# Neural-network predictions

crystal; symmetry; case; method; remark; result
Re3B–Ge(111) interface; -; -; ML-r2SCAN with HSE06 band edges; this method failed a lab check; electron barrier 0.60 eV
a-Be0.8Si0.2O1.2/ML MoS2 gate stack; -; -; ML-r2SCAN with hybrid band edges; "a learned potential made the glass; this method failed a lab check"; electron barrier 3.46 eV
orthorhombic barium magnesium bismuth antimonide (Ba2MgBiSb); Cmc21; K_{Ba}; ML-HSE06; further charges may be stable; transition level above valence band (0/-1) 0.00 eV
Sr6CaSn(LaO3)6; R-3; at 300 K; ML-r2SCAN; -; isotopically pure lattice thermal conductivity 2.42 W/(m K)
Na2PbO2; C2/c; -; ML-r2SCAN; -; shear modulus 19.7 GPa
amorphous Ge21Si17Ga12S47Se3; -; -; an ML model of a learned potential; -; density 2.89 g/cm³
orthorhombic europium cobalt oxide (EuCoO3); Pnma; -; ML-HSE06; -; predicted band gap 2.25 eV
tetragonal NdB3N; I4/mmm; Vac_{N}[0], nitrogen chemical potential at its upper limit; ML-r2SCAN; -; defect formation energy 3.19 eV
tetragonal vanadium germanide (V3Ge5); I4/mcm; -; ML-r2SCAN; -; energy of formation -0.14 eV/atom
Fm-3m VH2(110) on I-4 Cu2ZnSnS4(001); -; -; ML-r2SCAN+rVV10; this method failed a lab check; work of separation 2.01 J/m²
Fm-3m LaBi(100) on P42/mnm ZnF2(100); -; -; ML-r2SCAN+rVV10 with HSE06 band edges; this method failed a lab check; electron barrier 0.75 eV
I4/mcm KInTe2(100) on Fm-3m SrF2(110); -; -; ML-r2SCAN+rVV10 with HSE06 band edges; -; valence offset (film less substrate) 3.64 eV
tetragonal LiMn4Ru2Pt4Cu; P4/mmm; -; ML-r2SCAN, quasi-harmonic to first order; -; mean linear thermal expansion at 300 K by r2SCAN 11.3 10⁻⁶/K
silver; -; isolated P impurity; ML-r2SCAN; -; heat of solution from its element 0.77 eV
rhombohedral Sr2CuO2Br; R-3m; Li_{Sr}; ML-r2SCAN with HSE06 band edges; further charges may be stable; transition level above valence band (0/-1) 1.49 eV
Sr2VB2PdAu; C2/m; -; ML-r2SCAN; -; shear modulus 31.6 GPa
monoclinic Ta-Pd-Cu compound Ta2Pd3Cu2; C2/m; -; ML-r2SCAN; -; energy of formation -0.21 eV/atom
glassy SiO2-Al2O3-MgO-TiO2 (molar ratio 58:18.3:13:10.7); -; -; an ML model of a learned potential; -; density 2.51 g/cm³
tetragonal barium lead oxide (Ba3PbO4); I4/mmm; (101) facet; ML-r2SCAN+rVV10; -; surface energy 0.57 J/m2
Co(0001)/C(110) (diamond type); -; -; ML-r2SCAN+rVV10 with HSE06 band edges; -; electron barrier 4.14 eV
orthorhombic LiSi2P3; Cmc21; -; ML-r2SCAN; -; static permittivity 10.6
glassy Ta2O5-Y2O3-MgO (molar ratio 50.9:24.6:24.6); -; -; an ML model of a learned potential; -; density 6.09 g/cm³
Bi(0001)/scheelite-structured LiYF4(101); -; -; ML-r2SCAN+rVV10; this method failed a lab check; work of separation 0.20 J/m²
tetragonal lead copper oxide (PbCu2O4); I41/a; (001) facet, from the bulk band edges; ML-r2SCAN; -; ionization energy 5.78 eV
amorphous Ti42Ta27Si16Pb15 oxide; -; -; ML-r2SCAN+rVV10; a learned potential made the glass; density 5.60 g/cm³
In0.6875Ga0.3125As/In0.25Al0.375Ga0.375As0.25Sb0.75 on InAs(001); -; -; ML-HSE06 with spin–orbit coupling; this method failed a lab check; hole barrier from the first layer into the second -0.26 eV
Fm-3m Au(111) on Pnma BaCu2S2(001); -; -; ML-r2SCAN+rVV10 with HSE06 band edges; this method failed a lab check; electron barrier 1.56 eV
orthorhombic Ca4Si3Pt12O21 (001); Immm; -; ML-r2SCAN; -; surface energy 1.39 J/m2
a-SiO2/a-HfO2 (oxide layer: 50% Be + 50% W); -; -; ML-r2SCAN; "a learned potential made the glass; this method failed a lab check; the HfO2 is largely crystalline"; threshold shift 0.010 V
triclinic LiSbS3; P-1; Sb_{S}, under the most favorable growth conditions for the defect; ML-r2SCAN+rVV10 with HSE06 band edges; further charges may be stable; formation energy with Fermi level in mid gap 1.48 eV
MgCdSi2As4; I-42d; (110) surface; ML-r2SCAN+rVV10; -; ionization energy 5.49 eV
CsTlWS4; P21/m; -; ML-r2SCAN+rVV10; without LO-TO splitting; top optical phonon 478 cm-1